Estimates, from a fitted model

For each compound: ML-estimated heat of formation [eV/atom]; ML-estimated volume modulus [GPa]
K3AlH6 = -0.32 22.1
TaAl2 = -0.27 152
Ce8P2S15 = -2.06 64
SrNd2CrO7 = -3.09 95
Ge3Tl = 0.07 55
TaCu1.3Sn0.7 = -0.09 145
EuBr3 = -2.03 23.8
BiS0.63Se0.37Cl (space group #62) = -0.70 30.8